Estimates for ideal, clean interfaces

- Cmcm ScGe(111)/Cmc2$_{1}$ WP$_{2}$(021) interface: ML-estimated r2SCAN+rVV10 W$_{sep}$ 1.8 J/m^2
- P6$_{3}$/mcm Y$_{5}$Ge$_{3}$(0001)/Pmmn Cu$_{3}$Al(001) interface: ML-estimated r2SCAN+rVV10 W$_{sep}$ 2.48 J/m^2
- Fd$\bar{3}$m NdMg$_{2}$(111)/Pnnm OsP$_{2}$(010) interface: ML-estimated r2SCAN+rVV10 (remark: this method failed a lab check: work of separation) W$_{sep}$ 2.96 J/m^2
- Fd$\bar{3}$m LiGa(100)/P6$_{3}$/mmc MoTe$_{2}$(0001) interface: ML-estimated r2SCAN+rVV10 (remark: this method failed a lab check: work of separation) W$_{sep}$ 0.41 J/m^2
- Pm$\bar{3}$m TiRu(110)/Pnma Ca$_{2}$Ge(001) interface: ML-estimated r2SCAN+rVV10 (remark: this method failed a lab check: work of separation) W$_{sep}$ 2.04 J/m^2
- R$\bar{3}$m MoB$_{2}$(10$\bar{1}$4)/Fm$\bar{3}$m TaC(100) interface: ML-estimated r2SCAN+rVV10 W$_{sep}$ 2.52 J/m^2
- P6$_{3}$/mmc V$_{2}$AlC(0001)/R$\bar{3}$m YOF(0001) interface: ML-estimated r2SCAN+rVV10 (remark: this method failed a lab check: work of separation) W$_{sep}$ 0.78 J/m^2
- Pnnm CuSe$_{2}$(001)/I4$_{1}$/amd YSi$_{2}$(101) interface: ML-estimated r2SCAN+rVV10 W$_{sep}$ 2.58 J/m^2
- P6/mmm TiB$_{2}$(10$\bar{1}$1)/I4$_{1}$/amd BaCu$_{2}$O$_{2}$(101) interface: ML-estimated r2SCAN+rVV10 (remark: this method failed a lab check: work of separation) W$_{sep}$ 1.29 J/m^2
- R-3m LiPb(10-11) on I-42d ZnGeAs2(110): ML-estimated r2SCAN+rVV10 (remark: this method failed a lab check: work of separation) W$_{sep}$ 1.2 J/m^2
- Pm$\bar{3}$m ErMg(100)/Im$\bar{3}$m K(110) interface: ML-estimated r2SCAN+rVV10 W$_{sep}$ 0.72 J/m^2
- Pbcn W$_{2}$C(010)/Pm$\bar{3}$m NdCd(111) interface: ML-estimated r2SCAN+rVV10 W$_{sep}$ 3.71 J/m^2
- P$\bar{3}$m1 TiSe$_{2}$(0001)/Fm$\bar{3}$m Pt(110) interface: ML-estimated r2SCAN+rVV10 W$_{sep}$ 1.61 J/m^2
- P$\bar{3}$m1 ZrTe$_{2}$(0001)/R$\bar{3}$m RbSmS$_{2}$(11$\bar{2}$0) interface: ML-estimated r2SCAN+rVV10 (remark: this method failed a lab check: work of separation) W$_{sep}$ 0.32 J/m^2
- P63/m Nb3Se4(11-20) on Pnma PtSi(100): ML-estimated r2SCAN+rVV10 W$_{sep}$ 1.45 J/m^2
- P$\bar{3}$m1 CaI$_{2}$(0001)/F$\bar{4}$3m CuBr(110) interface: ML-estimated r2SCAN+rVV10 W$_{sep}$ 0.17 J/m^2
- Fm-3m Ni(110) on Pm-3m TmTl(111): ML-estimated r2SCAN+rVV10 W$_{sep}$ 3.31 J/m^2
- P6$_{3}$/mmc Lu(10$\bar{1}$1)/R$\bar{3}$m KLaTe$_{2}$(10$\bar{1}$1) interface: ML-estimated r2SCAN+rVV10 (remark: this method failed a lab check: work of separation) W$_{sep}$ 0.9 J/m^2
- Ru(0001) on V2C(111) (ζ-Fe2N structure): ML-estimated r2SCAN+rVV10 (remark: this method has passed no lab check, and failed one on pairs that react) W$_{sep}$ 4.45 J/m^2
- Cmcm ScSi(010) on R-3c GaBO3(10-11): ML-estimated r2SCAN+rVV10 (remark: this method failed a lab check: work of separation) W$_{sep}$ 1.67 J/m^2
- R$\bar{3}$m SrSn$_{2}$As$_{2}$(0001)/Im$\bar{3}$m K(111) interface: ML-estimated r2SCAN+rVV10 W$_{sep}$ 0.65 J/m^2
- Fd$\bar{3}$m LaRu$_{2}$(111)/P6$_{3}$mc AlN(0001)A interface: ML-estimated r2SCAN+rVV10 (remark: this method failed a lab check: work of separation) W$_{sep}$ 3.42 J/m^2
- I4/mmm La$_{2}$BiO$_{2}$(103)/I4/mmm TiAl$_{3}$(001) interface: ML-estimated r2SCAN+rVV10 W$_{sep}$ 1.84 J/m^2
- TiN(001) on W$_{2}$B(101): ML-estimated r2SCAN+rVV10 (remark: this method has passed no lab check, and failed one on pairs that react) W$_{sep}$ 2.73 J/m^2
- I4/mcm KInTe2(110) on Fm-3m CaSe(100): ML-estimated r2SCAN+rVV10 W$_{sep}$ 0.34 J/m^2
- Pm$\bar{3}$m PrMg(110)/I$\bar{4}$2d CaGeN$_{2}$(110) interface: ML-estimated r2SCAN+rVV10 (remark: this method failed a lab check: work of separation) W$_{sep}$ 2.11 J/m^2
- P6$_{3}$/mmc Zn(0001)/P6$_{3}$/m Nb$_{3}$S$_{4}$(10$\bar{1}$0) interface: ML-estimated r2SCAN+rVV10 W$_{sep}$ 1.42 J/m^2
- Pnma SrHfO$_{3}$(010)/P$\bar{3}$m1 CaMg$_{2}$Bi$_{2}$(0001) interface: ML-estimated r2SCAN+rVV10 W$_{sep}$ 1.23 J/m^2
- Pm$\bar{3}$m PbTiO$_{3}$(100)/Fm$\bar{3}$m LaP(100) interface: ML-estimated r2SCAN+rVV10 W$_{sep}$ 1.14 J/m^2
- Pnma YF3(010) on Fm-3m Mg2Si(110): ML-estimated r2SCAN+rVV10 W$_{sep}$ 0.85 J/m^2
- I4/mcm CoSn2(100) on Pmmn Cu3Al(021): ML-estimated r2SCAN+rVV10 W$_{sep}$ 1.92 J/m^2
- I-43d Y2C3(100) on I4/mmm ZrAl3(001): ML-estimated r2SCAN+rVV10 W$_{sep}$ 2.31 J/m^2